Estimates for ideal, clean interfaces

* cubic LaNi2(110) on rock-salt KI(100): ML-estimated r2SCAN+rVV10 (remark: this method failed a lab check: work of separation) work of interfacial separation 0.51 J/m²